Estimates for ideal, clean interfaces

| compound | functional | remark | W_sep [J m⁻²] |
|---|---|---|---|
| Ta (110) on Ta-terminated tungsten carbide-structured TaN (0001) | ML-estimated r²SCAN+rVV10 | this method has passed no lab check, and failed one on pairs that react | 5.65 |
| rock-salt ThSe (100)/rhombohedral CuFeO2 (01-12) | ML-estimated r²SCAN+rVV10 | this method failed a lab check: work of separation | 1.69 |